compound  symmetry  functional  estimated band gap [eV]
rhombohedral CdSnSb2  R32  ML-r²SCAN  0.00
hexagonal Zr2B2N  P-6m2  ML-r²SCAN  0.00
monoclinic Na5InS4  P21/m  ML-r2SCAN+rVV10  2.58
Sc4GeMg2P  P2/m  ML-r²SCAN  0.00
rhombohedral Ag32Po(SO4)8Te7  R3  ML-r²SCAN  0.94
monoclinic CdTa2S6  P21/c  ML-r²SCAN  0.82
cubic Ag2Pd5Se5  Fm-3m  ML-r2SCAN+rVV10  0.00
orthorhombic ScCr2InO8F2  Pnnm  ML-r2SCAN+rVV10  2.82
Cs2CaV4O12  P4/mmm  ML-r²SCAN  3.17
Mg9In2Si6O24  P4mm  ML-r²SCAN  3.61
C10H4Br4N2  Cc  ML-r2SCAN+rVV10  3.12
Sb3As3Au4Cl2  P-1  ML-r2SCAN+rVV10  0.66